Surrogate-model predictions

m-HfO2, Ta at the Hf position paired with the Cu interstitial by estimated HSE06 → E_b for neutral pair from neutral constituents (energy cost of separating the pair) 0.66 eV